Surrogate-model predictions

formula & functional & remark & work of separation [J/m²] \\
\hline
P6222 NbGe2(10-10) on R-3m RbLuSe2(10-11) & ML-r2SCAN+rVV10 & this method failed a lab check: work of separation & 0.88 \\
F-43m AlP(110) on P42/mnm SnO2(100) & ML-r2SCAN+rVV10 & - & 1.64 \\
R-3m Ba2PCl(0001) on P-3m1 PtS2(0001) & ML-r2SCAN+rVV10 & - & 0.25 \\
P63/mcm Ti5Si3(10-10) on P-62m TaN(10-11) & ML-r2SCAN+rVV10 & - & 3.97 \\
P-3m1 ThCu2P2(10-11) on Pnma MoO3(100) & ML-r2SCAN+rVV10 & - & 1.25 \\
Ga(010) on Mg-ended MgB2(0001) (aluminium diboride structure) & ML-r2SCAN+rVV10 & this method has passed no lab check, and failed one on pairs that react & 2.09 \\
R-3c Ni3C(10-14) on Fm-3m ScS(100) & ML-r2SCAN+rVV10 & - & 2.83 \\
Fm-3m YH2(111) on P42/mnm RuO2(100) & ML-r2SCAN+rVV10 & - & 4.27 \\
P6/mmm ZrB2(0001) on C2/c Nb2O5(100) & ML-r2SCAN+rVV10 & this method failed a lab check: work of separation & 3.76 \\
Au(001) bonded to OsB2(210) & ML-r2SCAN+rVV10 & this method has passed no lab check, and failed one on pairs that react & 2.52 \\
P63/mmc Mg(10-10) on Im-3m Nb(111) & ML-r2SCAN+rVV10 & - & 2.52 \\
Fm-3m Ir(111) on Pnma YFeO3(110) & ML-r2SCAN+rVV10 & this method failed a lab check: work of separation & 1.81 \\
Ce(111) bonded to Mo2N(100) & ML-r2SCAN+rVV10 & this method has passed no lab check, and failed one on pairs that react & 3.21 \\
Pnma MoO3(100) on I41/amd TiO2(112) & ML-r2SCAN+rVV10 & - & 0.56 \\
I4/mmm Ba2ZnN2(001) on P-3m1 La2O2Se(01-11) & ML-r2SCAN+rVV10 & - & 0.81 \\
Fm-3m Pd(110) on P-3m1 ZrTe2(0001) & ML-r2SCAN+rVV10 & - & 1.64 \\
Cu(001) on Si3N4(0001) (β-silicon nitride structure) & ML-r2SCAN+rVV10 & this method failed its lab check & 1.66 \\
Cu(111) bonded to α-silicon nitride-structured Si3N4(0001) & ML-r2SCAN+rVV10 & this method failed its lab check & 1.75 \\
Im-3m Li(110) on I4/mcm Mo5Si3(110) & ML-r2SCAN+rVV10 & - & 2.36 \\
I-4 ZnIn2Te4(100) on Cmcm InI(001) & ML-r2SCAN+rVV10 & - & 0.23 \\
Im-3m Li(111) on Pm-3m SrMg(111) & ML-r2SCAN+rVV10 & - & 1.1 \\
Pm-3m YAg(111) on P42/mnm CoGa3(111) & ML-r2SCAN+rVV10 & - & 2.83 \\
CuZn(110) bonded to Al-terminated AlB2(0001) & ML-r2SCAN+rVV10 & this method has passed no lab check, and failed one on pairs that react & 2.58 \\
P63/mmc WB2(0001) on I41/amd MoB(001) & ML-r2SCAN+rVV10 & - & 6.04 \\